Estimates for ideal, clean interfaces

- Pm-3m ScPd3 (100) on top of Fm-3m YSe (100): ML-r2SCAN+rVV10 work of separation (WoS) 2.5 J/m²
- P6_3/mmc Co (10-10) on top of R-3m Bi2Se3 (0001): ML-r2SCAN+rVV10 (remark: this method failed a lab check: work of separation) work of separation (WoS) 1.4 J/m²